## CdS0.875Te0.125/InP interface on a (001) InP substrate
ML-HSE06 with spin–orbit coupling results
remark: this method failed a lab check
hole barrier from the first layer into the second: -0.42 eV

## InAs0.5P0.5/AlAs0.5Sb0.5 interface on a (001) GaSb substrate
ML-HSE06 with spin–orbit coupling results
remark: this method failed a lab check
hole barrier from the first layer into the second: -0.13 eV

## In0.75Al0.1875Ga0.0625As/In0.625Al0.375P on Si0.78125Ge0.21875(001)
ML-HSE06 with spin–orbit coupling results
remark: this method failed a lab check
hole barrier from the first layer into the second: 0.76 eV

## In0.3125Ga0.6875As0.375Sb0.625/InAs0.75Sb0.25 interface on a (001) InAs0.6875P0.3125 substrate
ML-HSE06 with spin–orbit coupling results
remark: this method failed a lab check
hole barrier from the first layer into the second: 0.13 eV

## In0.75Ga0.25As0.5625P0.4375/InAs0.4375P0.5625 interface on a (001) InP substrate
ML-HSE06 with spin–orbit coupling results
remark: this method failed a lab check
hole barrier from the first layer into the second: 0.00 eV

## In0.1875Al0.75Ga0.0625As/GaAs0.875P0.125 on Ge(001)
ML-HSE06 with spin–orbit coupling results
remark: this method failed a lab check
hole barrier from the first layer into the second: -0.35 eV

## Si0.125Ge0.875/Si0.5Ge0.5 interface on a (001) Si0.28125Ge0.71875 substrate
ML-HSE06 with spin–orbit coupling results
remark: this method failed a lab check
hole barrier from the first layer into the second: 0.31 eV

## Si0.21875Sn0.78125/Si0.125Ge0.875 interface on a (110) GaAs substrate
ML-HSE06 with spin–orbit coupling results
remark: this method failed a lab check
hole barrier from the first layer into the second: 0.45 eV

## Zn0.1875Cd0.8125Se/In0.1875Al0.8125As0.5625Sb0.4375 interface on a (001) InP substrate
ML-HSE06 with spin–orbit coupling results
remark: this method failed a lab check
hole barrier from the first layer into the second: -0.94 eV

## In0.5625Al0.1875Ga0.25As0.5P0.5/In0.5Al0.5As0.8125P0.1875 interface on a (110) InP substrate
ML-HSE06 with spin–orbit coupling results
remark: this method failed a lab check
hole barrier from the first layer into the second: 0.05 eV

## GaAs0.5625Sb0.4375/In0.75Al0.25P on Al0.75Ga0.25As(001)
ML-HSE06 with spin–orbit coupling results
remark: this method failed a lab check
hole barrier from the first layer into the second: 1.09 eV

## Al0.875Ga0.125As0.0625P0.9375/Zn0.5625Mg0.4375S interface on a (001) GaAs substrate
ML-HSE06 with spin–orbit coupling results
remark: this method failed a lab check
hole barrier from the first layer into the second: 1.19 eV

## Si0.90625Sn0.09375/Si0.15625Ge0.84375 interface on a (001) Si0.5Ge0.5 substrate
ML-HSE06 with spin–orbit coupling results
remark: this method failed a lab check
hole barrier from the first layer into the second: -0.49 eV

## MgS/In0.125Al0.375Ga0.5As0.75Sb0.25 interface on a (110) Ge substrate
ML-HSE06 with spin–orbit coupling results
remark: this method failed a lab check
hole barrier from the first layer into the second: -2.49 eV

## In0.8125Al0.1875As0.0625P0.9375/AlAs0.125Sb0.875 interface on a (001) InP substrate
ML-HSE06 with spin–orbit coupling results
remark: this method failed a lab check
hole barrier from the first layer into the second: -0.84 eV

## Al0.0625Ga0.9375As0.5Sb0.5/In0.5625Al0.4375As0.625P0.375 on AlAs0.5625Sb0.4375(001)
ML-HSE06 with spin–orbit coupling results
remark: this method failed a lab check
hole barrier from the first layer into the second: 0.72 eV

## Zn0.5625Cd0.4375S/In0.1875Ga0.8125As0.5P0.5 interface on a (110) GaAs substrate
ML-HSE06 with spin–orbit coupling results
remark: this method failed a lab check
hole barrier from the first layer into the second: -1.30 eV

## In0.1875Al0.125Ga0.6875As0.1875P0.8125/GaAs0.5625P0.4375 interface on a (110) GaAs substrate
ML-HSE06 with spin–orbit coupling results
remark: this method failed a lab check
hole barrier from the first layer into the second: -0.24 eV

## In0.6875Ga0.3125As0.875Sb0.125/In0.4375Al0.5625As0.5Sb0.5 interface on a (001) GaSb substrate
ML-HSE06 with spin–orbit coupling results
remark: this method failed a lab check
hole barrier from the first layer into the second: 0.09 eV

## GaAs/Al0.9375Ga0.0625As0.75Sb0.25 interface on a (110) GaAs substrate
ML-HSE06 with spin–orbit coupling results
remark: this method failed a lab check
hole barrier from the first layer into the second: 0.03 eV

## Ge/Zn0.875Cd0.125S0.1875Se0.8125 on Si(110)
ML-HSE06 with spin–orbit coupling results
remark: this method failed a lab check
hole barrier from the first layer into the second: 1.64 eV

## ZnS0.5Te0.5/In0.25Al0.625Ga0.125As interface on a (001) Si0.75Ge0.25 substrate
ML-HSE06 with spin–orbit coupling results
remark: this method failed a lab check
hole barrier from the first layer into the second: -0.18 eV

## GaAs/In0.25Al0.75As0.3125P0.6875 interface on a (001) GaAs substrate
ML-HSE06 with spin–orbit coupling results
remark: this method failed a lab check
hole barrier from the first layer into the second: 0.70 eV

## GaAs/GaAs0.625P0.375 on In0.125Ga0.875As(001)
ML-HSE06 with spin–orbit coupling results
remark: this method failed a lab check
hole barrier from the first layer into the second: 0.07 eV